Formula  Method  Remark  Electron barrier from the first layer into the second [eV]
GaSb/In0.375Al0.625As0.75P0.25 on GaAs(001)  ML-HSE06+SOC  this method failed a lab check  0.04
GaAsSb (31.25% Sb)/InGaAs (18.75% In) heterostructure on a (001) Hg$_{0.625}$Cd$_{0.375}$S substrate  ML-HSE06+SOC  this method failed a lab check  -0.21
Al0.5Ga0.5Sb/InP on GaAs(001)  ML-HSE06+SOC  this method failed a lab check  -0.18
GaAs0.6875Sb0.3125/In0.5Ga0.5As on InP(001)  ML-HSE06+SOC  this method failed a lab check  -0.29
AlGaP (50% Al)/AlP heterostructure on a (110) In$_{0.625}$Ga$_{0.375}$P substrate  ML-HSE06+SOC  this method failed a lab check  -0.18
In0.375Al0.375Ga0.25As/Si0.09375Ge0.8125Sn0.09375 on Si(001)  ML-HSE06+SOC  this method failed a lab check  -0.01
Ge/SiSn (6.25% Sn) heterostructure on a (001) Si$_{0.625}$Ge$_{0.375}$ substrate  ML-HSE06+SOC  this method failed a lab check  -0.49
AlGaN (25% Al)/In$_{0.125}$Al$_{0.1875}$Ga$_{0.6875}$N heterostructure on a (10−10) Al$_{0.375}$Ga$_{0.625}$N substrate  ML-HSE06+SOC  this method failed a lab check  -0.42
Ge/SiGe (28.125% Ge) heterostructure on a (110) Si substrate  ML-HSE06+SOC  this method failed a lab check  -0.08
InPSb (6.25% Sb)/CdS heterostructure on a (001) GaSb substrate  ML-HSE06+SOC  this method failed a lab check  0.02
InGaAs (68.75% In)/InGaSb (25% In) heterostructure on a (001) InAs substrate  ML-HSE06+SOC  this method failed a lab check  0.79
InP/Hg0.1875Zn0.8125Se0.625Te0.375 on InP(001)  ML-HSE06+SOC  this method failed a lab check  0.14
GaAs/AlSb on GaAs0.375Sb0.625(001)  ML-HSE06+SOC  this method failed a lab check  0.77
Hg$_{0.125}$Mg$_{0.875}$S$_{0.5625}$Te$_{0.4375}$/InAs heterostructure on a (001) GaSb substrate  ML-HSE06+SOC  this method failed a lab check  -1.16
Al0.125Ga0.875As0.125Sb0.875/In0.25Al0.75Sb on InP(001)  ML-HSE06+SOC  this method failed a lab check  -0.05
InSb/AlGaSb (37.5% Al) heterostructure on a (001) Al$_{0.5625}$Ga$_{0.4375}$Sb substrate  ML-HSE06+SOC  this method failed a lab check  0.46
InAlAs (81.25% In)/AlAsSb (87.5% Sb) heterostructure on a (110) InAs substrate  ML-HSE06+SOC  this method failed a lab check  1.17
GaAsSb (50% Sb)/In$_{0.75}$Al$_{0.0625}$Ga$_{0.1875}$As$_{0.875}$Sb$_{0.125}$ heterostructure on a (001) InP substrate  ML-HSE06+SOC  this method failed a lab check  -0.51
In0.375Ga0.625As/In0.625Al0.375P on AlAs0.625Sb0.375(001)  ML-HSE06+SOC  this method failed a lab check  0.77
InGaAs (56.25% In)/SiGe (25% Ge) heterostructure on a (110) GaAs substrate  ML-HSE06+SOC  this method failed a lab check  0.08
GeSn (12.5% Sn)/Si$_{0.21875}$Ge$_{0.6875}$Sn$_{0.09375}$ heterostructure on a (001) Si substrate  ML-HSE06+SOC  this method failed a lab check  -0.04
In$_{0.75}$Ga$_{0.25}$As$_{0.875}$Sb$_{0.125}$/GaAsSb (81.25% Sb) heterostructure on a (001) AlP$_{0.0625}$Sb$_{0.9375}$ substrate  ML-HSE06+SOC  this method failed a lab check  0.61
InAlSb (75% In)/InAlAs (81.25% In) heterostructure on a (001) GaP substrate  ML-HSE06+SOC  this method failed a lab check  0.01
In$_{0.5625}$Ga$_{0.4375}$As$_{0.25}$P$_{0.75}$/GaAsSb (93.75% Sb) heterostructure on a (110) GaAs substrate  ML-HSE06+SOC  this method failed a lab check  -0.01
In$_{0.9375}$Al$_{0.0625}$As$_{0.9375}$Sb$_{0.0625}$/InAs$_{0.25}$P$_{0.5625}$Sb$_{0.1875}$ heterostructure on a (001) AlSb substrate  ML-HSE06+SOC  this method failed a lab check  0.21
Si$_{0.15625}$Ge$_{0.71875}$Sn$_{0.125}$/SiGe (12.5% Ge) heterostructure on a (110) Ge substrate  ML-HSE06+SOC  this method failed a lab check  -0.28
In0.625Al0.375P/Al0.625Ga0.375As0.125Sb0.875 on GaAs(001)  ML-HSE06+SOC  this method failed a lab check  -0.18
SiGe (93.75% Ge)/SiGe (18.75% Ge) heterostructure on a (001) Si$_{0.25}$Ge$_{0.75}$ substrate  ML-HSE06+SOC  this method failed a lab check  -0.60
ZnSe/InGaAs (37.5% In) heterostructure on a (110) Si substrate  ML-HSE06+SOC  this method failed a lab check  -0.38
In$_{0.75}$Ga$_{0.25}$As$_{0.4375}$P$_{0.5625}$/AlGaAs (81.25% Al) heterostructure on a (001) InAs substrate  ML-HSE06+SOC  this method failed a lab check  0.55
Cd$_{0.375}$Mg$_{0.625}$S$_{0.1875}$Te$_{0.8125}$/AlSb heterostructure on a (001) CdTe substrate  ML-HSE06+SOC  this method failed a lab check  0.13
InAs/Cd$_{0.375}$Mg$_{0.625}$S$_{0.625}$Se$_{0.125}$Te$_{0.25}$ heterostructure on a (001) InAs substrate  ML-HSE06+SOC  this method failed a lab check  1.01